## film of YbPd(110) on CdTe(110)
ML-r2SCAN+rVV10 with HSE06 band edges results
remark: this method failed a lab check
n-type SBH: 0.07 eV

## P63/mmc Lu(10-10) on R-3m CaGa2As2(11-20)
ML-r2SCAN+rVV10 with HSE06 band edges results
remark: this method failed a lab check
n-type SBH: 0.66 eV

## film of ScAl₃(110) on LiH(100)
ML-r2SCAN+rVV10 with HSE06 band edges results
remark: this method failed a lab check
n-type SBH: 0.98 eV

## Fm-3m Pd(100) on R-3 Y6WO12(11-20), fit 2
ML-r2SCAN+rVV10 with HSE06 band edges results
remark: this method failed a lab check
n-type SBH: 2.12 eV

## Fm-3m Ag(110) on P-4m2 InGaSb2(100) [zincblende (110)]
ML-r2SCAN+rVV10 with HSE06 band edges results
remark: this method failed a lab check
n-type SBH: 0.08 eV

## film of Mo₃Te₄(10-11) on Ba₃Nb₂O₈(01-12)
ML-r2SCAN+rVV10 with HSE06 band edges results
remark: this method failed a lab check
n-type SBH: 3.25 eV

## film of FeCo(110) on ZnCl₂(100)
ML-r2SCAN+rVV10 with HSE06 band edges results
remark: this method failed a lab check
n-type SBH: 1.93 eV

## film of Pd₇Se₄(110) on Cs₂PbCl₆(111)
ML-r2SCAN+rVV10 with HSE06 band edges results
remark: this method failed a lab check
n-type SBH: 0.09 eV